Estimated by a model fitted to DFT

estimated HSE predicts that La on Si's site next to a vacancy of Si in HfSiO4 [I41/amd] (remark: shallow levels aren't counted) has a (-1/0) CTL above the VBM of 1.92 eV.
ML-r²SCAN predicts that migration of the Pd interstitial in hexagonal lanthana (+3 charge state) has a migration barrier of 1.5 eV.
ML-HSE predicts that a Si vacancy defect adjacent to a Hf-on-C substitution (Vac$_\text{Si}$–Hf$_\text{C}$) in 4H-silicon carbide has a binding energy of the complex (energy cost of separating the pair) for Hf$_\text{C}^{×}$ + Vac$_\text{Si}$′′ ⇌ (Hf$_\text{C}$–Vac$_\text{Si}$)′′ of 4.51 eV.
ML-HSE predicts that Sc migration by the vacancy mechanism in BeO [P63mc] (wurtzite, on Be's site, paired with a vacancy of Be, charge -1) has a migration barrier of 2.77 eV.